Surrogate-model predictions

I4/m Ga₂Te₅ (100) on top of I4/mmm Bi₂O₂Te (101) | estimated r2SCAN+rVV10 | interfacial work of separation 0.32 J/m2
Pm3̄m HoTl (111) on top of P3̄m1 MgO₂H₂ (0001) | estimated r2SCAN+rVV10 (remark: this method failed a lab check: work of separation) | interfacial work of separation 1 J/m2
Cu (111) on top of Mo-terminated Mo₃Si (110) | estimated r2SCAN+rVV10 (remark: this method has passed no lab check, and failed one on pairs that react) | interfacial work of separation 4.1 J/m2
Fd3̄m LaPt₂ (110) on top of P6̄2m TaN (101̄1) | estimated r2SCAN+rVV10 | interfacial work of separation 2.81 J/m2
Im-3m K(100) on P63/mmc Ti(10-11) | estimated r2SCAN+rVV10 | interfacial work of separation 0.85 J/m2
Pm3̄m TbMg (100) on top of R3̄c LaCuO₃ (011̄2) | estimated r2SCAN+rVV10 | interfacial work of separation 7.3 J/m2
R3̄m MgAl₂Se₄ (0001) on top of Fm3̄m Rb₂O (100) | estimated r2SCAN+rVV10 | interfacial work of separation 0.25 J/m2
Fm-3m ScS(100) on Pnma Cr3C2(001) | estimated r2SCAN+rVV10 | interfacial work of separation 2.17 J/m2
Pm3̄n Cr₃Si (111) on top of P6₃/mmc Sr (0001) | estimated r2SCAN+rVV10 | interfacial work of separation 1.9 J/m2
I4/mmm WSi₂ (001) on top of Pm3̄m Sr₃SnO (100) | estimated r2SCAN+rVV10 | interfacial work of separation 2.16 J/m2
I4/mmm Gd₂BiO₂ (101) on top of Fm3̄m NiSi₂ (110) | estimated r2SCAN+rVV10 | interfacial work of separation 1.13 J/m2
Fm3̄m Al (100) on top of I4₁/a SrMoO₄ (001) | estimated r2SCAN+rVV10 (remark: this method failed a lab check: work of separation) | interfacial work of separation 0.84 J/m2
Li (110) on top of SrO (110) | estimated r2SCAN+rVV10 (remark: this method failed a lab check: a work of adhesion's change between two substrates) | interfacial work of separation 1.45 J/m2
P63/mmc Sr(10-11) on Fm-3m ScSe(100) | estimated r2SCAN+rVV10 | interfacial work of separation 0.91 J/m2
P4̄m2 Si₃Ge (210) [diamond structure (310)] on top of I4₁/a BaMoO₄ (001) | estimated r2SCAN+rVV10 | interfacial work of separation 0.91 J/m2
P6₃/mmc NiSb (101̄0) on top of P3̄m1 Ag₂F (101̄0) | estimated r2SCAN+rVV10 | interfacial work of separation 1.2 J/m2